Estimates, from a fitted model

# ML-estimated Debye temperature [K]; ML-estimated formation enthalpy [eV per atom]; ML-estimated point of fusion [K]; ML-estimated thermal expansion coefficient [10⁻⁶ K⁻¹]
SnGeTe3: 151, -0.19, 788, 14
cesium titanium molybdenum selenide Cs2Ti1.48Mo0.52Se9: 158, -0.89, 916, 24
LaNi4P12: 540, -0.53, 1403, 9
Ho0.96Sm0.04 intermetallic: 186, -0.07, 1611, 11
B4Ru2O: 630, -0.61, 1956, 6.8
Ho11N10: 471, -1.92, 3242, 9
CaAs3Os4: 271, -0.22, 1846, 9
CeNiBO: 400, -1.75, 1895, 11